These calculated values have been blurred a little, so none is exact

Q: What does approximate HSE06 give for the nearest-neighbour configuration of one Si atom in place of a host Al atom and one O atom in an interstitial position in α-Al2O3 (remark: some electrons of Si_Al(-3) may be the host's own)?
A: The binding energy at E_F = the conduction band's bottom is 0.12 eV.

Task: estimate the approximate HSE06 result for a complex of arsenic substituting for silicon and chlorine substituting for carbon in 4H-SiC.
Answer: neutral complex dissociation energy 1.9 eV

Q: What does approximate HSE06 give for C on Si's site next to a vacancy of O in α-quartz SiO2 in P3221?
A: The defect-pair binding energy for C_Si(0) + v_O(-1) → C_Si–v_O(-1) is 1.23 eV.

Q: What does approximate HSE06 give for the C_O-Ga_Zr pair in monoclinic ZrO2?
A: The binding energy (positive if they attract) (C_O(-2) + Ga_Zr(-1) → C_O–Ga_Zr(-3)) is -0.22 eV.